Neural-network predictions for real and hypothetical materials (not calculations):

With ML-r2SCAN+rVV10, we obtain for non-crystalline Ta–Ge–Sb–Se (45 at.% Ta, 43 at.% Ge, 4 at.% Sb and 8 at.% Se) (remark: a learned potential made the glass) a formation energy of -0.10 eV/atom. With ML-r²SCAN, we obtain for MgCd3Te4 (Amm2) a mean electron mass of 0.133 m_e.